# Values estimated by a neural network for possibly hypothetical materials

[an ML model of a dielectric-dependent hybrid with spin–orbit coupling] La0.5Y0.5ScO3/LaScO3 heterojunction (substrate: KNb0.25Sb0.75O3(001)) (remark: this method failed a lab check): band offset CBM(second layer) − CBM(first layer) = -0.09 eV
[an ML model of a dielectric-dependent hybrid with spin–orbit coupling] SrHf0.25Ti0.75O3/KNb0.5Sb0.5O3 heterojunction (substrate: SrTiO3(001)) (remark: this method failed a lab check): band offset CBM(second layer) − CBM(first layer) = 0.63 eV